Surrogate-model predictions

cubic Mo₃Ge(100)/tetragonal WSi₂(001) | ML-estimated r2SCAN+rVV10 | W_sep 4 J m⁻²
hexagonal Er(101̄0)/cubic VIr₃(111) | ML-estimated r2SCAN+rVV10 | W_sep 4.25 J m⁻²